# ML estimates for materials that may not exist

ML-r²SCAN run on RhPtGe₄ (P4/mmm) finished: daylight transmission at 10 nm thickness = 24.9 %
ML-r²SCAN run on La2SiAl2 (C2/m) finished: DOS(E_F) = 0.569 per eV per atom
ML-r²SCAN run on Ca₂Cu₅Si₄ (Fmmm) finished: ε_2 at 1.5 eV excluding the intraband (Drude) term = 17.5
ML-r²SCAN run on Sc₃Fe₂S₄ (P1̄) finished: Debye temp. = 457 K
ML-r2SCAN+rVV10 run on Ce(111)/ScPO₄(100) (zircon type) finished: film–substrate separation = 2.09 Å
ML-r²SCAN run on Zr₂CrCoIr₂Al₂ (P4̄m2) finished: resistivity × MFP along the best axis = 52.0 ×10⁻¹⁶ Ω m²
ML-r²SCAN run on TiMnCoGe (F4̄3m), T/K = 300 finished: phonon thermal conductivity for a grain size of 100 nm = 23.9 W/(m K)
ML-r2SCAN+rVV10 run on NaHg₆Zn (I4̄2m) finished: ε_2 at 1.5 eV excluding the intraband (Drude) term = 25.3
ML-r2SCAN+rVV10 run on Y₄As₂O (I4/mmm) finished: total magnetic moment per atom = 0.001 μB per atom
ML-r2SCAN shifted to the HSE06 gap run on RbLiBi₂O₄ (Cmcm) finished: lowest photon energy with direct absorption coefficient α_dir ≥ 10 μm⁻¹ = 3.86 eV
ML-r²SCAN run on Sc5RuCu4 (P4/mmm) (remark: probably metallic, and in good metals electrons carry most of the heat) finished: κ_ph,min = 0.95 W/(m K)
ML-r²SCAN run on Al10In6N (P-31m) finished: vibrational free energy at 100 K = 29.9 meV atom⁻¹